Formula; Symmetry; Case; Method; Energy required to interchange two atoms on nearby lattice sites [eV]
Cr8ON7; Fm-3m; N and O on each other's sites, charge: 0; ML-DFT-r2SCAN; 0.03
FeN; F-43m, #216; Fe–N exchange defect, charge: 0; ML-DFT-r2SCAN; 7.78
Bi2Ca3Se6; R-3m, #166; Bi–Ca exchange defect, charge: 0; ML-r²SCAN+rVV10; 0.43
BaAlO(BO3); Pnma; Ba and Al on each other's sites, charge: 0; ML-DFT-r2SCAN; 4.69